# Predictions of a model fitted to DFT

Task: estimate the ML-r2SCAN+rVV10 result for a-Al0.58Si0.42O0.909N0.534 (remark: a learned potential made the glass).
Answer: Young's modulus 170 GPa

Q: What does ML-r2SCAN give for the point defect V(Ga)^{0} in fcc gallium (Ga-rich)?
A: The formation energy E_f is 0.08 eV.

Task: estimate the ML-r2SCAN+rVV10 result for Y5GeBi4 (I4/m).
Answer: ωp 2.86 eV

Q: What does ML-DD-RSH-CAM give for Pb vacancy in Pb2SiS4 (Fddd) (remark: further charges may be stable)?
A: The charge-state transition level (0/-) referenced to the VBM is 0.41 eV.

Task: estimate the ML-r2SCAN result for amorphous Ge91Sc9 oxynitride with 30% N (remark: a learned potential made the glass).
Answer: estimated bandgap with tail states 2.67 eV

Q: What does ML-PBEsol give for Sr5CaMg6 (Immm)?
A: The resistivity ρ at 300 K is 22.2 μΩ-cm.

Task: estimate the ML-r2SCAN+rVV10 on a learned potential's paths result for La hopping between interstitial positions in La5CuAs3 (P6_3/mcm) (path: the easiest).
Answer: migration barrier Em 0.61 eV

Q: What does ML-r2SCAN give for Mn5Al (R32)?
A: The bulk modulus K is 76 GPa.

Q: What does ML-r2SCAN+rVV10 give for 1L BiOCl supported on Nb(100)?
A: The unrelaxed work of separation W_sep is 1.13 J m-2.

Q: What does ML-r2SCAN give for a (1 1 0)-oriented surface of Sc4Si7GeO24 (Pbcm)?
A: The surface energy is 1.09 J m-2.

Q: What does ML-HSE06 give for a (0 1 1)-oriented surface of BePtBr6 (P1) (from the bulk band edges)?
A: The ionization potential (IP) is 7.70 eV.

Q: What does ML-r2SCAN+U give for the point defect V(O)^{0} in Na3PO4 (trisodium phosphate) (I-42m) (O-rich)?
A: The formation energy E_f is 5.19 eV.

Q: What does ML-r2SCAN+rVV10 with HSE06 band edges give for the Pt(001)/CaTiO3(001) (orthorhombic perovskite structure) interface?
A: The ΦBn is 0.82 eV.

Task: estimate the ML-r2SCAN result for ScNbMn6 (P6_3mc).
Answer: G 72 GPa

Q: What does ML-r2SCAN+rVV10 with HSE06 band edges give for LiBr(110) [Fm-3m] on Cu2ZnGeS4(110) [I-42m], lattice match 2?
A: The band offset VBM(film) − VBM(substrate) is -1.56 eV.

Task: estimate the ML-r2SCAN result for Ba3O2(AsO4) (Cmc2_1).
Answer: ΔEf -2.39 eV atom⁻¹

Task: estimate the ML-r2SCAN+D3 result for a-As46Si12Te42 (remark: a learned potential made the glass).
Answer: formation energy per atom 0.09 eV atom⁻¹

Q: What does ML-r2SCAN+rVV10 give for amorphous S61Ti23Sn8Zn8 oxide (remark: a learned potential made the glass)?
A: The Young's modulus is 56 GPa.

Task: estimate the ML-r2SCAN+rVV10 with HSE06 band edges result for the Mg(0001)/BN(0001) (layered boron nitride structure) interface.
Answer: ΦBn 2.84 eV

Q: What does ML-r2SCAN+rVV10 with HSE06 band edges give for In2Ge2O7(110) [C2/m] covered by MnAs(10-11) [P6_3/mmc], lattice match 3 (remark: this method failed a lab check)?
A: The ΦBn is 0.07 eV.

Task: estimate the ML-r2SCAN+rVV10 result for Sn(100) on Pt2Si(101) (ThH2 structure) (remark: this method failed a lab check).
Answer: ideal work of separation (W_sep) 1.93 J m-2

Q: What does ML-r2SCAN give for Na2AgSb (F-43m)?
A: The static dielectric constant κ is 25.8.

Task: estimate the ML-r2SCAN result for crystalline Zr3TaN4 on HfO2, with 2 O/nm² at the interface (remark: a learned potential made the glass; this method failed a lab check).
Answer: effective metal work function 3.91 eV

Task: estimate the ML-r2SCAN with HSE06 band edges result for the point defect V(F) in ScF3 (scandium fluoride) (Pm-3m) (remark: further charges may be stable).
Answer: charge-state transition level (0/-) referenced to the VBM 8.16 eV